Surrogate-model predictions

| Crystal | System | Method | Binding energy Eb (Pd_Si[0] + Pt_C[2+] -> (Pd_Si-Pt_C)[2+], energy released on pairing) [eV] |
|---|---|---|---|
| 4H-silicon carbide | Pd_Si-Pt_C complex | ML-HSE06 | 2.29 |